Output of a DFT surrogate for real and hypothetical materials (not simulated directly).

crystal	symmetry	theory	result
WScMoAl	R3̄m, no. 166	ML-r²SCAN	elastic stiffness constant C12 118 GPa
RuRh₂Ag₆	C2/m, no. 12	ML-r²SCAN	minimum unscreened plasma frequency 3.18 eV
Mg3RhGe2In3	P-62m	ML-r²SCAN	ε″ (interband, 5 eV) 6.10
NbP (001) (I4₁md) on top of ZnAl₂O₄ (100) (Fd3̄m)	-	ML-r2SCAN+rVV10	interface dipole potential -1.60 eV